Estimated by a model fitted to DFT

4H-SiC, substitutional Al on the Si site paired with the N_i defect at nearest-neighbour distance | surrogate HSE06 (remark: shallow levels aren't counted) | (+1/0) level measured from the valence band maximum 0.53 eV
monoclinic HfO2 (P21/c), first-neighbour pair formed by a single Lu atom replacing Hf and interstitial Mn | surrogate HSE06 | association energy for Lu_Hf(-1) + Mn_i(0) → Lu_Hf–Mn_i(-1) 0.16 eV